Estimates, from a fitted model

# ML-estimated E_g [electron-volts]; ML-estimated formation enthalpy [eV/atom]
Ge0.47Sn0.53O2, 3.96, -1.97
K6Ta1.19Nb2.81S25, 1.95, -0.91
Ga2Zn0.6Sr0.4S4, 3.49, -1.13
KP3(WO6)2, 1.79, -2.36
In3AsSe3, 1.25, -0.57
Ba2SbRhO6, 1.76, -2.24
Rb0.99Li0.01F, 10.14, -2.88
CuP1.4As0.6O6, 3.08, -1.85
K2ZnGe3Se8, 2.31, -0.71
PbSe0.87O0.07S0.03I0.03, 0.42, -0.51
IrO0.7S1.26 [Pa-3, #205], 1.02, -0.57
Cs0.99K0.01F, 9.87, -2.87
La3AsPbO8, 3.62, -2.87
MoO2.95Cl0.05, 2.79, -1.91
P3AsI10Se, 1.92, -0.18
Ba0.8Ca0.2ZrS3, 1.84, -2.09
Y3Si5Cl0.05N8.95O [Pbcm, #57], 4.03, -1.74
LiPdO2, 0.88, -1.23
CsTaS3, 1.15, -1.32
CsCdSbSe3, 1.84, -0.74
CsCr(SeO3)2 [Pnma, #62], 3.16, -1.55
AlN5O14 [C2, #5], 4.45, -0.58
CuPbS3, 1.06, -0.30
SrSbIO2 [I4/mmm, #139], 3.22, -2.03